Estimates for ideal, clean interfaces

{"compound": "orthorhombic AlInN2 (010) [wurtzite (10-10)]/orthorhombic BiVO4 (010)", "method": "ML-estimated r2SCAN+rVV10", "work of separation W_sep [J/m²]": 1.12}
{"compound": "cubic LaPb3 (100)/tetragonal WSi2 (001)", "method": "ML-estimated r2SCAN+rVV10", "work of separation W_sep [J/m²]": 2.14}
{"compound": "P63/mmc Sr(0001) on P63/mmc Tm(10-11)", "method": "ML-estimated r2SCAN+rVV10", "work of separation W_sep [J/m²]": 1.41}
{"compound": "P6/mmm YSi2(11-20) on Pm-3m FeCo(110)", "method": "ML-estimated r2SCAN+rVV10", "work of separation W_sep [J/m²]": 3.18}
{"compound": "Amm2 KNbO3(100) on Pm-3m SrTiO3(100)", "method": "ML-estimated r2SCAN+rVV10", "work of separation W_sep [J/m²]": 1.11}
{"compound": "C49 ZrSi2 (010)/hexagonal MgTe (10-10)", "method": "ML-estimated r2SCAN+rVV10", "remark": "this method failed a lab check: work of separation", "work of separation W_sep [J/m²]": 1.11}
{"compound": "fcc Au (111)/scheelite-type ZrGeO4 (001)", "method": "ML-estimated r2SCAN+rVV10", "remark": "this method failed a lab check: work of separation", "work of separation W_sep [J/m²]": 0.61}
{"compound": "cubic YP (100)/cubic NbN (100)", "method": "ML-estimated r2SCAN+rVV10", "work of separation W_sep [J/m²]": 1.3}
{"compound": "hexagonal ZrNi3 (10-11)/tetragonal Nb3B2 (100)", "method": "ML-estimated r2SCAN+rVV10", "work of separation W_sep [J/m²]": 5.36}
{"compound": "Mg(0001) on Li2SiO3(100) (lithium metasilicate structure)", "method": "ML-estimated r2SCAN+rVV10", "remark": "this method failed a lab check: a work of adhesion's change between two substrates", "work of separation W_sep [J/m²]": 0.46}
{"compound": "Fm-3m Ir2P(100) on Pnma SrRuO3(010)", "method": "ML-estimated r2SCAN+rVV10", "work of separation W_sep [J/m²]": 3.49}
{"compound": "tetragonal NbP (101)/trigonal Pd3P2S8 (0001)", "method": "ML-estimated r2SCAN+rVV10", "remark": "this method failed a lab check: work of separation", "work of separation W_sep [J/m²]": 1.75}
{"compound": "P63/mmc V2GaC(10-10) on Fm-3m NbN(100)", "method": "ML-estimated r2SCAN+rVV10", "work of separation W_sep [J/m²]": 1.41}
{"compound": "Cmc21 BaZnF4(010) on F-43m NdPdBi(110)", "method": "ML-estimated r2SCAN+rVV10", "work of separation W_sep [J/m²]": 0.77}
{"compound": "hexagonal Be (10-11)/orthorhombic ZrPtGe (001)", "method": "ML-estimated r2SCAN+rVV10", "work of separation W_sep [J/m²]": 3.32}
{"compound": "cubic NbC (100)/NiAs-type RhTe (10-10)", "method": "ML-estimated r2SCAN+rVV10", "work of separation W_sep [J/m²]": 0.92}
{"compound": "tetragonal NbAs (101)/orthorhombic NiSi (001)", "method": "ML-estimated r2SCAN+rVV10", "work of separation W_sep [J/m²]": 3.05}
{"compound": "tetragonal Co2B (101)/rhombohedral RbTmO2 (0001)", "method": "ML-estimated r2SCAN+rVV10", "remark": "this method failed a lab check: work of separation", "work of separation W_sep [J/m²]": 0.45}
{"compound": "R-3m PtCoO2(0001) on R-3m KNdS2(0001)", "method": "ML-estimated r2SCAN+rVV10", "remark": "this method failed a lab check: work of separation", "work of separation W_sep [J/m²]": 1.24}
{"compound": "tetragonal Ta2Ni (110)/hexagonal MoSe2 (0001)", "method": "ML-estimated r2SCAN+rVV10", "remark": "this method failed a lab check: work of separation", "work of separation W_sep [J/m²]": 1.71}
{"compound": "cubic Nb3Sn (110)/rutile IrO2 (110)", "method": "ML-estimated r2SCAN+rVV10", "work of separation W_sep [J/m²]": 5.11}
{"compound": "α-Th (110)/hexagonal Cr2AlC (0001)", "method": "ML-estimated r2SCAN+rVV10", "work of separation W_sep [J/m²]": 3.12}
{"compound": "spinel MgSc2S4 (100)/cubic SrO (100)", "method": "ML-estimated r2SCAN+rVV10", "work of separation W_sep [J/m²]": 0.8}
{"compound": "cubic Si (100)/stannite Cu2CdGeTe4 (001)", "method": "ML-estimated r2SCAN+rVV10", "work of separation W_sep [J/m²]": 1.31}